Estimated by a model fitted to DFT

bixbyite In2O3, F_i–S_O by ML-estimated DFT-HSE06 -> association energy (energy cost of separating the pair) for Fermi level at the host's own trapped hole's level 1.41 eV
cubic diamond (C), Cu_i–Al_C by ML-DFT-HSE06 -> association energy (energy cost of separating the pair) for Fermi energy at the valence band edge 1.13 eV